Fe2Co3Ge10IrN in R-3m, No. 166 was studied in ML-r2SCAN meta-GGA, where its N(E_F) equals 0.324 per eV per atom.
Co3Mg in I4/mmm, No. 139 was studied in ML-r2SCAN meta-GGA, where its universal elastic anisotropy index equals 3.8.